{"compound": "NaTl(BH4)2", "space_group": "R-3m", "method": "ML-r2SCAN", "electron effective mass along c [m_0]": 0.7}
{"compound": "KBrCl₂", "space_group": "R3̄m, no. 166", "method": "ML-r²SCAN+rVV10", "electron effective mass along c [m_0]": 0.4}
{"compound": "Na6SBr4", "space_group": "P42/nmc", "method": "ML-r²SCAN+rVV10", "electron effective mass along c [m_0]": 0.4}
{"compound": "ScLiS₂", "space_group": "Pnma, no. 62", "method": "ML-r2SCAN", "electron effective mass along c [m_0]": 1.5}
{"compound": "TiZn3In12H12O10", "space_group": "Cm", "method": "ML-r²SCAN+rVV10", "electron effective mass along c [m_0]": 0.9}
{"compound": "GdGeMoN4", "space_group": "P2221", "method": "ML-r2SCAN", "electron effective mass along c [m_0]": 2.7}
{"compound": "Ba₄OS₃", "space_group": "Pmm2, no. 25", "method": "ML-r²SCAN+rVV10", "electron effective mass along c [m_0]": 0.7}
{"compound": "RbDySe2", "space_group": "R-3m", "method": "ML-r²SCAN+rVV10", "electron effective mass along c [m_0]": 0.6}
{"compound": "CoBiO₂I", "space_group": "P1̄, no. 2", "method": "ML-r2SCAN", "electron effective mass along c [m_0]": 2.8}
{"compound": "BZnIrH₆", "space_group": "P312, no. 149", "method": "ML-r2SCAN", "electron effective mass along c [m_0]": 0.5}
{"compound": "Ga₆SBr₄", "space_group": "P4/mnc, no. 128", "method": "ML-r²SCAN+rVV10", "electron effective mass along c [m_0]": 0.3}
{"compound": "perovskite neodymium chromite", "method": "ML-r²SCAN+U", "electron effective mass along c [m_0]": 1.5}